According to ML-r2SCAN+rVV10, MgPd2Te6 (space group R-3) has an energy of formation of -0.36 eV/atom.